This document contains no calculations or measurements, only machine-learned estimates of what each named method would give. Some random noise has been added.

Our ML-predicted hybrid DFT (HSE06) estimate of the binding energy Eb (positive = bound) for neutral pair from neutral constituents for a La–Al defect pair (La_Ge–Al_i) in Ge is 2.10 eV.
Evaluating the E_bind (> 0 is attractive) for neutral defects for the complex formed by germanium-site zinc and silicon-site selenium in zinc-blende Si0.5Ge0.5 (long-range-ordered alloy) with ML-predicted hybrid DFT (HSE06) gives 2.48 eV.
For the attachment energy (one extra neutral interstitial joining a neutral cluster, positive if bound) of the defect in Si made by adding lithium at an interstitial site to a cluster of three S substituted next to a vacancy, ML-predicted hybrid DFT (HSE06) yields 1.7 eV.
The binding energy Eb (neutral pair from neutral constituents, positive = bound) that ML-predicted hybrid DFT (HSE06) assigns to a Mg–Na defect pair (MgGe–NaGe) in zinc-blende Si₀.₅Ge₀.₅ (F4̄3m, an ordered alloy) is 1.2 eV.
Here the interstitial detachment energy (cost of moving the added interstitial far from the cluster, all species neutral) for interstitial tantalum bound to the dopant-decorated vacancy B3V in diamond cubic Si (Fd-3m) is given by ML-predicted hybrid DFT (HSE06) as about 4.9 eV.
In the case of the Re$_{\mathrm{Ge}}$–In$_{\mathrm{Si}}$ center in zinc-blende SiGe (ordered alloy), the E$_{bind}$ for neutral defects (positive means attraction) from ML-predicted hybrid DFT (HSE06) is about -0.3 eV.
If ML-predicted hybrid DFT (HSE06) is used for niobium on the silicon site neighboring vanadium on the silicon site in zinc-blende Si₀.₅Ge₀.₅ (an ordered alloy), the resulting binding energy (positive if they attract) (between neutral defects) is 0.92 eV.
